Rough figures, taken from calculations and perturbed at random

diamond cubic silicon in Fd-3m, No. 227, gold-phosphorus pair (Au_Si–P_Si) / approximate HSE06 hybrid DFT / binding energy (positive if they attract) (Au_Si(-1) + P_Si(+1) → Au_Si–P_Si(0)): 0.81 eV
cubic diamond (carbon), oxygen-tin pair (O_C–Sn_C) / approximate HSE06 hybrid DFT / transition level above valence band (0/-1): 3.5 eV
Si2N2O in Cmc21, Sb migration by the interstitial mechanism, orthorhombic, charge +1 / approximate r2SCAN meta-GGA / migration barrier (along [0 0 1]): 0.99 eV
GeO2 in P42/mnm, Be migration by the interstitial mechanism, rutile, charge +2 / approximate r2SCAN meta-GGA / migration barrier (along [0 0 1]): 0.26 eV
monoclinic hafnium oxide, scandium-tin pair (Sc_Hf–Sn_Hf) / approximate HSE06 hybrid DFT / transition level above valence band (+2/0): 0.24 eV
ordered crystalline IGZO, interstitial potassium (K_i) diffusion, singly positive / approximate HSE06 hybrid DFT (remark: r2SCAN's barrier changed by -0.36 eV from the smaller supercell to the larger, so it may not be converged in the cell's size; In r2SCAN a form with the displaced host atom further from the guest, or the host further rearranged, lies up to 0.2 eV below the lowest compact form) / migration barrier (along [0 1 0]): 1.29 eV
3C-SiC in F-43m, N on C's site next to interstitial H / approximate HSE06 hybrid DFT / binding energy (positive if they attract) (Fermi level at mid-gap): -0.6 eV
CaF2 in Fm-3m, Y on Ca's site next to interstitial F / approximate HSE06 hybrid DFT / binding energy (positive if they attract) (Y_Ca(+1) + F_i(0) → Y_Ca–F_i(+1)): -0.11 eV
zincblende Si0.5Ge0.5, arsenic-boron pair (As_Si–B_Ge), ordered alloy structure / approximate HSE06 hybrid DFT / binding energy (positive if they attract) (Fermi level at the conduction band's bottom): 0.51 eV
wurtzite gallium nitride in P6_3mc, No. 186, carbon-lithium pair (C_N–Li_Ga) / approximate HSE06 hybrid DFT (remark: C_N–Li_Ga can rearrange into a lower defect) / binding energy (positive if they attract) (between neutral defects): 1.24 eV
α-quartz SiO2 in P3221, P on Si's site next to S on O's site / approximate HSE06 hybrid DFT / transition level above valence band (+1/-1): 5.88 eV
monoclinic zirconia, germanium-germanium pair (Ge_Zr–Ge_Zr) / approximate HSE06 hybrid DFT / binding energy (positive if they attract) (Ge_Zr(0) + Ge_Zr(0) → Ge_Zr–Ge_Zr(0)): 0.56 eV